Estimates for ideal, clean interfaces

## Pm-3m SrTiO3(110) on P-43m Cu3TaSe4(110)
surrogate r2SCAN+rVV10 results
work of separation W_sep: 0.8 J/m2

## rhombohedral CuAlO2(01-12)/cubic GaN(100) junction
surrogate r2SCAN+rVV10 results
work of separation W_sep: 1.9 J/m2

## Im-3m K(111) on Fm-3m Pd(111)
surrogate r2SCAN+rVV10 results
work of separation W_sep: 1.6 J/m2

## R-3m Bi2Se3(0001) on R-3m CuCrO2(1-102)
surrogate r2SCAN+rVV10 results
work of separation W_sep: 0.5 J/m2